Machine-learning estimates for materials that may not exist:

compound & symmetry & functional & result \\
\hline
Ca2Cu2TeSF2 & P4mm & ML-r2SCAN & effective mass (holes) 0.81 m_0 \\
Na2MgScF7 & Imma & ML-r2SCAN & effective mass (holes) 8.9 m_0 \\
Rb2CdGeTe4 & P-62m & ML-r2SCAN+rVV10 & effective mass (holes) 0.92 m_0 \\
Li6Y2BiSb3S12 & Pmn21 & an ML model of a calculation of effective masses (r2SCAN on HSE06's structure, without spin-orbit coupling) & direction-averaged hole mass 0.75 m_0 \\
GaH3 & Cmce & ML-r2SCAN, averaged at 300 K, over all directions & direction-averaged hole mass 0.94 m_0 \\
LiGaP4O12 & Pbcn & ML-r2SCAN & effective mass (holes) 10.1 m_0 \\
CaMo(BO3)2 & C2/c & ML-r2SCAN+U & effective mass (holes) 7.7 m_0 \\
CsKAu2ZrTe4 & P2 & ML-r2SCAN+rVV10 & effective mass (holes) 0.72 m_0 \\